Estimates for ideal, clean interfaces

Task: estimate the estimated r2SCAN+rVV10 result for cubic NiAl(110) deposited on orthorhombic SrZrO3(010) (remark: this method failed a lab check: work of separation).
Answer: work of separation 1.39 J/m²

Task: estimate the estimated r2SCAN+rVV10 result for rhombohedral Sr3P2O8(0001) deposited on trigonal MgO2H2(0001).
Answer: work of separation 1.02 J/m²